Machine-learning estimates, not calculations

Within ML-estimated HSE06, the S_O-Cr_i pair in monoclinic HfO2 is found to have a binding energy (positive if they attract) (S_O(+4) + Cr_i(+4) → S_O–Cr_i(+8)) of -2.55 eV.
The Te_O-V_O complex in wurtzite ZnO was studied in ML-estimated HSE06, where its binding energy of the neutral pair equals 0.57 eV.
An extra O atom between lattice sites adjacent to substitutional Pt on the Ge site in zinc-blende SiGe (an ordered alloy) was studied in ML-HSE06, where its equilibrium binding energy at mid-gap equals 0.58 eV.
The N interstitial carrying total charge +1 in SiC (4H) was studied in ML-r2SCAN, where its hopping barrier for long-range diffusion equals 2.56 eV.
A complex of a Ge atom occupying a B site and a Si_B substitution in cubic BAs was studied in ML-estimated HSE06 (remark: shallow levels aren't counted), where its depth of the +1/0 level below the CBM equals 0.02 eV.
Within ML-predicted r2SCAN, the Zn interstitial in charge state 0 in ZrSiO4 (zircon-type) is found to have a rate-limiting migration barrier of 0.34 eV.
Within ML-HSE06, C at a site normally held by B adjacent to an extra Cr atom between lattice sites in c-BN (remark: shallow levels aren't counted) is found to have a 0/-1 charge-state transition energy above the VBM of 5.01 eV.
Within ML-predicted HSE06, the Ca_Ga-V_Ga pair in beta-Ga2O3 (C2/m) is found to have an association energy for Ca_Ga(-1) + v_Ga(-3) → Ca_Ga–v_Ga(-4) of -0.66 eV.